Estimates, from a fitted model

For each compound: ML-estimated band gap [eV]; ML-estimated melting point [K]; ML-estimated modulus of elasticity [gigapascals]
InP$_{0.89}$Sb$_{0.11}$: 1.1, 1179, 80
Eu2As2S5 [P21/c]: 1.7, 1092, 48.9
Sr$_{2}$Mn$_{0.97}$Co$_{0.03}$Ge$_{2}$S$_{6}$O: 3.1, 1264, 52
Al$_{3}$LuTe$_{6}$: 1.5, 1281, 39.6
BIn$_{3}$O$_{9}$W: 3.5, 1571, 144
ZnMg3(SCl2)2: 4.8, 1038, 51
Cl$_{6}$Rb$_{2}$Tc: 2.2, 866, 20.6
Cs$_{1.98}$K$_{0.02}$CuCl$_{4}$: 2.1, 669, 15.3
C$_{3}$LiP$_{2}$S$_{10}$: 3.0, 553, 17.8
CsS$_{5}$Ta: 2.0, 957, 25.7
Sr$_{0.3}$Ca$_{0.7}$FeO$_{2}$: 2.1, 1791, 129
SnH5CI2.7Br0.3N2: 1.6, 533, 13.6
Li$_{6}$Sc$_{4}$Si$_{3}$Te$_{18}$Zn$_{3}$: 1.1, 1091, 40.9
Bi$_{6.65}$Nb$_{0.35}$O$_{5}$F$_{11}$: 4.0, 976, 66
SrNd$_{1.94}$La$_{0.06}$Te$_{4}$ [I$\bar{4}$3d]: 1.3, 1702, 58
CdSe$_{0.85}$Te$_{0.15}$: 1.5, 1437, 42.7
Al$_{0.06}$In$_{0.94}$AgS$_{2}$: 2.0, 1236, 44.2
Zn$_{0.92}$Cd$_{0.08}$Se: 2.5, 1620, 72
CsAgZrSe3: 1.1, 1270, 43.7
Mg$_{2}$N$_{3}$V: 2.5, 1738, 162
GaSe0.7S0.3: 2.2, 1212, 50.1
Ca$_{2}$GeSe$_{4}$: 2.1, 1312, 46.5
AgPPb$_{2}$Se$_{5}$: 1.5, 934, 35.8
Ag$_{2}$HgS$_{4}$Sn [I$\bar{4}$2m]: 1.3, 1097, 40.1